compound  symmetry  case  theory  κ_ph ∥ c [W/m-K]
Mg2Ge2Sb3P  C2  300 K  ML-r²SCAN  8.4
CsVOF3  Pbam  300 K  ML-r2SCAN+U  1.44
BaPtTeS6  P312  at 300 K  ML-r²SCAN  2.05
InSb2F6  C2  300 K  ML-r2SCAN+U  0.53
Sr22Nb10O47  P1  at 300 K  ML-r²SCAN  1.47
Y4Hf2As2S2O11  Pnma  at 300 K  ML-r²SCAN  2.71
CsScS2 (cesium scandium sulfide)  R-3m  300 K  ML-r2SCAN+rVV10  3.06
Cu2NiTiS4 (copper nickel titanium sulfide)  Fmm2  300 K  ML-r²SCAN  3.51